Estimated by a model fitted to DFT

ML-predicted HSE06 predicts that the C_O-K_i pair in α-Al2O3 (remark: shallow levels aren't counted) has a ε(+7/+5) − E_V of 0.66 eV.
ML-estimated HSE06 predicts that a nearest-neighbor pair of an extra, interstitial K atom and a Ba atom occupying a Zn site in zinc-blende ZnS has a binding energy for E_F pinned at mid-gap of 0.24 eV.
estimated HSE06 gives a nearest-neighbor pair of a Si interstitial and a Ba atom occupying a C site in 4H-SiC a defect-pair binding energy for Ba_C(+1) + Si_i(+2) → Ba_C–Si_i(+3) of 1.36 eV.
ML-predicted r2SCAN predicts that interstitial Cu atoms in charge state +1 in Hf0.5Zr0.5O2 in hafnia's polar orthorhombic form, with Hf and Zr in alternate (001) planes has a migration barrier of 1.27 eV.
ML-r2SCAN predicts that In migration by the interstitial mechanism in HfO2 (P21/c) (monoclinic, charge +3) has a diffusion barrier of 2.51 eV.
ML-estimated HSE06 predicts that Ca substituting for Zr paired with Sn on the Zr sublattice at nearest-neighbour distance in monoclinic ZrO2 (P21/c) has a binding energy associated with Ca_Zr(-2) + Sn_Zr(-2) → Ca_Zr–Sn_Zr(-4) of -0.51 eV.
ML-estimated HSE06 predicts that a nearest-neighbor pair of substitutional Se on the N sublattice and a Mg atom occupying a Si site in β-Si3N4 (remark: shallow levels aren't counted) has a position of the -1/-3 level above the VBM of 5.74 eV.
ML-estimated HSE06 gives Te in interstitial configuration, q = +6 in Y2O3 (Ia-3) (bixbyite) a rate-limiting migration barrier of 2.71 eV.
ML-HSE06 gives an interstitial C atom directly beside Ge on the In sublattice in bixbyite In2O3 (remark: shallow levels aren't counted) a transition level above valence band (+3/+1) of 2.05 eV.
ML-predicted HSE06 predicts that Cl on C's site next to interstitial C in C (Fd-3m) (remark: shallow levels aren't counted) has a transition level above valence band (+1/0) of 3.32 eV.
estimated r2SCAN predicts that Mn(N) diffusing via V(N) in TiN (Fm-3m) (rock-salt) has an energy barrier for diffusion (excluding formation) of 3.63 eV.
ML-estimated r2SCAN gives the K interstitial, q = +1 in InP (zinc-blende) a migration enthalpy of 1.16 eV.
estimated HSE06 predicts that a vacant Zr site paired with substitutional Mg on the Si site at nearest-neighbour distance in ZrSiO4 (I41/amd) has a binding energy (Fermi level at the valence band's top) of 1.79 eV.
surrogate HSE06 gives Pt substituting for Si beside Au in place of one Si atom in silicon (remark: shallow levels aren't counted) a position of the 0/-1 level above the VBM of 0.57 eV.
ML-estimated HSE06 gives the H_i-Li_i complex in In0.5Ga0.5As, with In and Ga in alternate (001) planes (the real alloy is mostly random) a binding energy (positive if they attract) (Fermi level at the conduction band's bottom) of 0.03 eV.
ML-HSE06 predicts that Se substituting for O paired with Y on the Si site in α-quartz SiO2 has an energy released by the reaction Se_O(+1) + Y_Si(0) → Se_O–Y_Si(+1) of 3.19 eV.
ML-predicted HSE06 predicts that a single F atom replacing Ge as a nearest neighbour of C at a site normally held by Ge in germanium (remark: shallow levels aren't counted) has a transition level for 0/-1 relative to the VBM of 0.59 eV.
surrogate HSE06 predicts that a nearest-neighbor pair of a Ni interstitial and substitutional B on the Cd sublattice in zinc-blende CdTe (F-43m) (remark: shallow levels aren't counted) has a +3/+2 level relative to the VBM of 0.07 eV.
surrogate HSE06 gives the Co_i defect next to Y on the Ga sublattice in zinc-blende GaAs (F-43m) a binding energy (positive if they attract) (between neutral defects) of 0.15 eV.
estimated HSE06 gives Zn substituting for Ga paired with a Cr atom at an interstitial site in β-Ga2O3 (remark: shallow levels aren't counted) a +1/0 level below the conduction band minimum of 0.85 eV.
ML-estimated HSE06 gives the B_Si-Be_i pair in SiGe, ordered as zinc blende (the real alloy is random) a binding energy for E_F pinned at the valence band's top of 0.97 eV.
ML-estimated HSE06 predicts that Zr at a site normally held by In with substitutional Ca on the Zn site as its nearest neighbour in crystalline InGaZnO4, with Ga and Zn ordered in rows has a binding energy at E_F = mid-gap of 0.11 eV.
estimated HSE06 gives the Mo_Al-Si_Al complex in wurtzite AlN (P63mc) a fixed-charge binding energy for Mo_Al(-1) + Si_Al(-1) → Mo_Al–Si_Al(-2) of 1.25 eV.
ML-predicted HSE06 gives one Li atom in place of a host Sn atom in the first coordination shell of a vacancy on the Sn sublattice in rutile SnO2 a binding energy of the neutral pair of 2.18 eV.
ML-predicted HSE06 gives C_O bound to a nearest-neighbour O vacancy, q = 0 in GeO2 (P42/mnm) (rutile) a kinetic barrier to long-range diffusion of 2.88 eV.
surrogate HSE06 gives the nearest-neighbour pair of a vacant Mg site and a vacancy left by a missing O atom in B1 MgO (remark: shallow levels aren't counted) a transition level above valence band (+1/0) of 0.41 eV.
ML-predicted r2SCAN gives mobile interstitial Br, q = -1 in BeO (wurtzite) a long-range migration barrier of 1.99 eV.
ML-estimated HSE06 gives nitrogen at an oxygen site beside a Cu_Si substitution in hafnon, HfSiO4 a binding energy (positive if they attract) (Fermi level at the valence band's top) of 3.24 eV.